Provenance: each value below was estimated by a machine-learned model emulating the named method, and none was calculated or measured. Some random noise has been added.

System: the complex formed by a Ca-for-Al substitution and the Al vacancy (Ca_Al–V_Al) in AlAs (aluminum arsenide); functional: ML-predicted DFT-HSE06; binding energy (positive if they attract) (between neutral defects): 1.29 eV.
In ML-predicted DFT-HSE06, the E$_b$ for neutral defects (> 0 is attractive) associated with Ru$_{i}$–Ga$_{Si}$ in zinc-blende Si$_{0.5}$Ge$_{0.5}$ (an ordered alloy) is 1.38 eV.
When the interface between TiN(001) and NiSi2(110) containing P at a coverage of 0.11 ML (remark: this method has passed no lab check, and failed one on pairs that react) is treated with ML-predicted r2SCAN+rVV10, the relaxed adhesion energy (work per area to split the interface, minimized over which surface keeps the impurity) is 1.0 J m-2.
Within the ML-predicted DFT-HSE06 approximation, the sequential binding energy (energy with which the preformed neutral cluster holds one further neutral interstitial) for the complex formed when the O_i defect joins a monovacancy with four Te substituted in its first shell in Si-I takes the value about 0.9 eV.
